| crystal | symmetry | method | result |
|---|---|---|---|
| CaMg(AsO4)(OH) | Cc, monoclinic | ML-DFT (r2SCAN) | effective mass of holes 5.8 m0 |
| TlHgAlCl4 | C2/m, monoclinic | ML-r²SCAN+rVV10 | effective mass of holes 1.51 m0 |
| C12H22MoN | P21 | ML-r²SCAN+rVV10 | effective mass of holes 20.5 m0 |
| C12H6N2O4Pb | Pmn21 | ML-r²SCAN+rVV10 | effective mass of holes 3.5 m0 |
| Ba3MnTi2O8 | P-3m1, trigonal | ML-r²SCAN+rVV10 | effective mass of holes 9.1 m0 |
| C10H4I2S3 | P-1 | ML-r²SCAN+rVV10 | effective mass of holes 3.3 m0 |
| O10H9As3 | P-1, triclinic | ML-r²SCAN+rVV10 | effective mass of holes 9.7 m0 |
| In5As11O24 | C2, monoclinic | ML-r²SCAN+rVV10, without spin-orbit coupling, averaged at 300 K, over all directions | average effective mass of holes 6.9 m0 |
| Sr2SiSe3S | P21/m | ML-r²SCAN+rVV10 | effective mass of holes 0.77 m0 |
| Ge3Ti3C2O16 | Cm, monoclinic | ML-r²SCAN+U | effective mass of holes 6.4 m0 |
| Sn5S8O22 | P63/m | ML-r²SCAN+U | effective mass of holes 5.1 m0 |
| SrNd2CuO5 | I4/mcm, tetragonal | ML-DFT (r2SCAN) | effective mass of holes 4.3 m0 |